Estimates, from a fitted model

Columns: ML-estimated enthalpy of formation [eV/at.]; ML-estimated bulk modulus [GPa]
GdSi13 | -0.09 90
Hg₂Al₂Y₃ | -0.57 71
MnEu₂I₄Cl₄ | -1.72 19
In3LaO6 | -2.38 160
Al₂Rb | -0.05 32
Sn₇Cs | -0.17 33
Tl₅Rb₃O₉ | -1.03 76
orthorhombic RhInO₃ (space group Pnma, #62) | -1.41 210
Al₂BrO₅Ta | -3.02 79
ErCr₃Se₆ | -1.05 69
Bi₃Cr₂Se₇I | -0.47 35
MoS₃ | -0.64 35
Ti2Nb5 | -0.04 150
TaBr₂O | -1.80 39
V₂Yb₂Br₂O₇ | -2.81 71
In₇O₁₀ | -1.92 180
Ir₄NiGd | -0.38 220
AgHF2 | -1.38 35
TlAg₂Te₂ | -0.16 33
Mo₃Sc₂O₁₂ | -2.56 27
Sr₃As₂ | -1.24 39
cubic MnRb₂Br₆ (space group Fm-3m, #225) | -1.41 15
Zn0.05Pd0.95Se2 | -0.29 46
Ga₂Nb | -0.32 130
ScEu₃Li₃H₁₂ | -0.61 42
YbNaK₂Cl₆ | -2.40 21
ClO₄Y₃ | -3.76 110
ZnK₂O₂ | -1.60 48
ZnH₄SO₆ | -1.40 39
LuO | -3.09 170
trigonal IrTl₂F₆ (space group P-3m1, #164) | -1.83 28
CdSb₂ | -0.03 34